Estimates from a network trained on simulations for materials that may not exist (not calculations).

Zr3Al/amorphous HfO2 gate stack by ML-r2SCAN (remark: a learned potential made the glass; this method failed a lab check) => effective work function of the metal on the dielectric 3.50 eV
Lu3Hf on amorphous Al2O3 by ML-r2SCAN (remark: a learned potential made the glass; this method failed a lab check) => effective work function of the metal on the dielectric 3.41 eV